| crystal | space group | case | theory | remark | result |
|---|---|---|---|---|---|
| tetragonal Cu$_{6}$NbVTe$_{8}$ | P$\bar{4}$2m, no. 111 | Gd$_\text{Cu}$, growth conditions giving the lowest defect formation energy | ML-r²SCAN+rVV10 with HSE06 band edges | further charges may be stable | formation energy with Fermi level in mid gap 2.4 eV |
| Zn3SeO4F4 | P2/m | - | ML-DD-r²SCANH with spin-orbit coupling | - | predicted band gap 5.3 eV |
| triclinic Ca$_{2}$Pt$_{7}$O$_{18}$ | P$\bar{1}$, no. 2 | - | ML-DFT-r2SCAN | - | shear modulus 62 GPa |
| Ba2Na2Zn3Se6 | Cmcm | Ba migration by the vacancy mechanism, charge: 2, path: the easiest | ML-r²SCAN+rVV10 on a learned potential's paths | - | migration barrier 1.1 eV |